Neural-network predictions (not first-principles results)

Na7Po2BiI12Cl6 (space group #2)
functional: ML-r2SCAN+rVV10
bulk modulus B: 13.9 GPa

HfZnAu2 (space group #123), (112) face
functional: ML-r2SCAN
electron work function: 4.27 eV

Ag8Ir3RuF24 (space group Pm)
functional: ML-r2SCAN
m_h*: 8.0 mₑ

MnAsS2Cl (space group #62), at 300 K
functional: ML-r2SCAN
κ_lat without phonon-isotope scattering: 1.66 W m⁻¹ K⁻¹

ZnSi3Ni6Ge2 (space group #65)
functional: ML-r2SCAN
bulk modulus B: 170 GPa

ZnCN2(100) [I-42d] grown on CdGeAs2(110) [I-42d]
functional: ML-r2SCAN+rVV10 with HSE06 band edges
valence band offset E_v(ZnCN2) − E_v(CdGeAs2): -1.95 eV

amorphous Si84Al12P4 oxynitride with 40% N
functional: ML-r2SCAN+rVV10
remark: a learned potential made the glass
modulus of elasticity: 143 GPa

a-SnO2–P2O5–La2O3 (83.7 mol% SnO2, 10.5 mol% P2O5, 5.8 mol% La2O3)
functional: ML-r2SCAN
remark: a learned potential made the glass
static k value: 13.4

SnTe2Se6 (space group #12)
functional: ML-HSE06
estimated band gap E_g: 0.56 eV

BaLaY5Nb4 (space group #166)
functional: ML-r2SCAN
bulk modulus B: 42.5 GPa

TiNbSb2 (space group P4mm)
functional: ML-r2SCAN
room-temperature resistivity: 23.5 μΩ-cm

La2SbS5Br (space group #62), (021) face, from the bulk band edges
functional: ML-HSE06
IP: 6.34 eV

BaTe3(001) [P-421m] grown on Ca2Nb2O7(110) [Fd-3m]
functional: ML-r2SCAN+rVV10 with HSE06 band edges
valence band offset E_v(BaTe3) − E_v(Ca2Nb2O7): 0.75 eV

Mn (space group #194), dilute Sn dopant
functional: ML-r2SCAN
E_sol relative to the pure solute element: -0.08 eV

Hf2Ta2AlC3 (space group P63/mmc)
functional: ML-r2SCAN
ω_p: 3.08 eV

TiTe2/1L-PbI2
functional: ML-r2SCAN+rVV10 with HSE06 band edges
remark: this method failed a lab check
n-type Schottky barrier: 0.78 eV